Approximate values from a learned model for real and hypothetical materials.

When amorphous Hf75Si14Ge11 oxide is calculated with ML-r²SCAN+rVV10 (remark: a learned potential made the glass), the formation energy is -3.4 eV atom⁻¹.
We ran ML-r²SCAN+rVV10 on melt-quenched amorphous Mg–Zr–La–O (17.1 at.% Mg, 13.1 at.% Zr, 10.6 at.% La and 59.2 at.% O) (remark: a learned potential made the glass) and found that its formation energy is -3.4 eV atom⁻¹.
We ran ML-r²SCAN+rVV10 on melt-quenched amorphous Al–Zr–Si–O (21 at.% Al, 13.3 at.% Zr, 2.6 at.% Si and 63.2 at.% O) (remark: a learned potential made the glass) and found that its formation energy is -3.4 eV atom⁻¹.
When melt-quenched amorphous HfGaPSe (atomic ratio Hf:Ga:P:Se = 47:38:3:12) is calculated with ML-r²SCAN+rVV10 (remark: a learned potential made the glass), the formation energy is -0.5 eV atom⁻¹.
When melt-quenched amorphous Hf–Si–Zr–O (13 at.% Hf, 10.3 at.% Si, 10 at.% Zr and 66.7 at.% O) is calculated with ML-r²SCAN+rVV10 (remark: a learned potential made the glass), the formation energy is -3.4 eV atom⁻¹.
We ran ML-r²SCAN+rVV10 on amorphous Si53Cu47 oxynitride with 38% N (remark: a learned potential made the glass) and found that its formation energy is -1.7 eV atom⁻¹.
When melt-quenched amorphous Al–Hf–Ti–Ta–O (14.8 at.% Al, 14.1 at.% Hf, 3.5 at.% Ti, 2.8 at.% Ta and 64.7 at.% O) is calculated with ML-r²SCAN+rVV10 (remark: a learned potential made the glass), the formation energy is -3.4 eV atom⁻¹.
When amorphous Sb22Mg12Se66 is calculated with ML-r²SCAN+rVV10 (remark: a learned potential made the glass), the formation energy is -0.3 eV atom⁻¹.
We ran ML-r²SCAN+rVV10 on amorphous Si60Ti31B9 oxynitride with 45% N (remark: a learned potential made the glass) and found that its formation energy is -2.1 eV atom⁻¹.
We ran ML-r²SCAN+rVV10 on melt-quenched amorphous Sn–Al–Zn–O (23.4 at.% Sn, 9 at.% Al, 3.6 at.% Zn and 64 at.% O) (remark: a learned potential made the glass) and found that its formation energy is -2.1 eV atom⁻¹.
When melt-quenched amorphous Hf–Al–Zr–O–N (18.6 at.% Hf, 18.6 at.% Al, 3.2 at.% Zr, 35.1 at.% O and 24.4 at.% N) is calculated with ML-r²SCAN+rVV10 (remark: a learned potential made the glass), the formation energy is -2.6 eV atom⁻¹.
When melt-quenched amorphous W–Al–Zn–O (14.3 at.% W, 9.7 at.% Al, 9.3 at.% Zn and 66.7 at.% O) is calculated with ML-r²SCAN+rVV10 (remark: a learned potential made the glass), the formation energy is -2.4 eV atom⁻¹.
We ran ML-r²SCAN+rVV10 on melt-quenched amorphous Si–Ca–O–N (27.7 at.% Si, 15.6 at.% Ca, 28.4 at.% O and 28.4 at.% N) (remark: a learned potential made the glass) and found that its formation energy is -2.2 eV atom⁻¹.
When melt-quenched amorphous Zn–In–W–Ta–O (35.1 at.% Zn, 4.4 at.% In, 3.1 at.% W, 1.8 at.% Ta and 55.6 at.% O) is calculated with ML-r²SCAN+rVV10 (remark: a learned potential made the glass), the formation energy is -1.8 eV atom⁻¹.
When melt-quenched amorphous La–Ti–Hf–O (17.8 at.% La, 13.8 at.% Ti, 4.7 at.% Hf and 63.7 at.% O) is calculated with ML-r²SCAN+rVV10 (remark: a learned potential made the glass), the formation energy is -3.6 eV atom⁻¹.
We ran ML-r²SCAN+rVV10 on amorphous Ti37La36Ba27 oxide (remark: a learned potential made the glass) and found that its formation energy is -3.5 eV atom⁻¹.